Estimated by a model fitted to DFT

crystal	method	remark	result
La(001) on RuB2(110) (ruthenium diboride structure)	ML-r2SCAN+rVV10	this method has passed no lab check, and failed one on pairs that react	interface separation energy 2.83 J/m2
film of tetragonal CaHI(001) on tetragonal AgIn$_{5}$Se$_{8}$(001)	ML-r2SCAN+rVV10	-	work of separation per unit area 0.3 J/m2
film of AlB2-type YSi$_{2}$(11$\bar{2}$0) on orthorhombic Sr$_{3}$GeO(100)	ML-r2SCAN+rVV10	this method failed a lab check: work of separation	work of separation per unit area 0.9 J/m2
Re(0001) on TiO2(101) (anatase structure)	ML-r2SCAN+rVV10	this method failed a lab check: a work of adhesion's change between two substrates	interface separation energy 1.29 J/m2